Values estimated by a neural network:

Q: What does ML-r2SCAN+rVV10 with HSE06 band edges give for a film of CrSBr(001) [Pmmn] on CuGaS2(110) [I-42d]?
A: The band offset CBM(CrSBr) − CBM(CuGaS2) is -1.3 eV.

Q: What does ML-r2SCAN+rVV10 with HSE06 band edges give for a film of BaMoO4(001) [I41/a] on Si(111) [Fd-3m]?
A: The band offset CBM(BaMoO4) − CBM(Si) is 0.1 eV.

Task: estimate the ML-r2SCAN+rVV10 with HSE06 band edges result for a film of Gd2Sn2O7(110) [Fd-3m] on Si(100) [Fd-3m], coincidence cell 3 (remark: 4f levels left out).
Answer: band offset CBM(Gd2Sn2O7) − CBM(Si) 0.4 eV

Q: What does ML-r2SCAN+rVV10 with HSE06 band edges give for a film of C(100) [Fd-3m] on Cu2HgGeS4(001) [I-42m]?
A: The band offset CBM(C) − CBM(Cu2HgGeS4) is 3.5 eV.